* Fr2PbCl4 in I4/mmm, #139: ML-r2SCAN+rVV10 (remark: without LO-TO splitting) highest Γ-point phonon frequency 197 cm⁻¹
* Ra4La2RuSbO12 in Pc, #7: ML-DFT-r2SCAN (remark: without LO-TO splitting) highest Γ-point phonon frequency 743 cm⁻¹
* Sr2GaAlSe4 in I-42m, #121: ML-DFT-r2SCAN (remark: without LO-TO splitting) highest Γ-point phonon frequency 363 cm⁻¹
* Cs7LiTl2F10 in Pm, #6: ML-DFT-r2SCAN (remark: without LO-TO splitting) highest Γ-point phonon frequency 395 cm⁻¹